Estimates from a network trained on simulations for possibly hypothetical materials:

Within ML-r2SCAN+rVV10, Pm-3m ScPt3(111) on I4/mmm Ca4Bi2O(001) (remark: this method failed a lab check) is found to have a work of separation of 1.69 J/m². Within ML-r2SCAN+rVV10, Fm-3m LiI(110) on F-43m ScPdSb(100) (remark: this method failed a lab check) is found to have a work of separation of 0.74 J/m².